Calculated results with some random noise added

## InGaZnO<sub>4</sub> (P2/m), nearest-neighbor Sn<sub>In</sub>–Sn<sub>Ga</sub> pair, chemically ordered alloy
approximate hybrid DFT (HSE06) results
binding energy (positive if they attract) (between neutral defects): -0.11 eV

## α-Al<sub>2</sub>O<sub>3</sub>, nearest-neighbor Zn<sub>Al</sub>–Mg<sub>Al</sub> pair
approximate hybrid DFT (HSE06) results
binding energy (positive if they attract) (Mg_Al(0) + Zn_Al(0) → Mg_Al–Zn_Al(0)): 0.73 eV